Surrogate-model predictions

## ThN(100) grown on Er(0001)
estimated r2SCAN+rVV10 results
ideal work of separation (W_sep): 2.3 J/m^2

## CoAl(110)–KMgF3(110) interface
estimated r2SCAN+rVV10 results
remark: this method failed a lab check: a work of adhesion's change between two substrates
separation work: 0.6 J/m^2

## TaMoN(001) grown on TaON(100)
estimated r2SCAN+rVV10 results
remark: this method failed a lab check: work of separation
ideal work of separation (W_sep): 1.6 J/m^2

## trigonal La2O3(01-11) grown on Cs2SnCl6(111)
estimated r2SCAN+rVV10 results
ideal work of separation (W_sep): 0.5 J/m^2

## Mo3Ge(100) grown on BiOCl(001)
estimated r2SCAN+rVV10 results
remark: this method failed a lab check: work of separation
ideal work of separation (W_sep): 0.8 J/m^2

## cubic NbN(100) grown on YN(100)
estimated r2SCAN+rVV10 results
remark: this method failed a lab check: work of separation
ideal work of separation (W_sep): 1.2 J/m^2

## TiTe2(0001) grown on Ta2Ni(211)
estimated r2SCAN+rVV10 results
ideal work of separation (W_sep): 1.9 J/m^2

## P63/mmc Ti3Al(0001) on Cmcm Sr2Ta2O7(010)
estimated r2SCAN+rVV10 results
remark: this method failed a lab check: work of separation
ideal work of separation (W_sep): 1.9 J/m^2

## Fm-3m Co(111) on R-3m B6P(01-12)
estimated r2SCAN+rVV10 results
remark: this method failed a lab check: work of separation
ideal work of separation (W_sep): 3.5 J/m^2

## Fm-3m Co(110) on P63mc MgTe(10-10)
estimated r2SCAN+rVV10 results
remark: this method failed a lab check: work of separation
ideal work of separation (W_sep): 1.3 J/m^2

## Mo3Si(100) grown on Pd3Sn(100)
estimated r2SCAN+rVV10 results
ideal work of separation (W_sep): 4.3 J/m^2

## R-3m PtCoO2(01-12) on I4/mmm VNi3(112)
estimated r2SCAN+rVV10 results
ideal work of separation (W_sep): 3.3 J/m^2